Compound & Method & Remark & Schottky barrier height for electrons [eV] \\
\hline
hexagonal MoC(11$\bar{2}$0)/cubic BaF$_{2}$(110) Schottky contact & ML-r2SCAN+rVV10 with HSE06 band edges & this method failed a lab check & 2.35 \\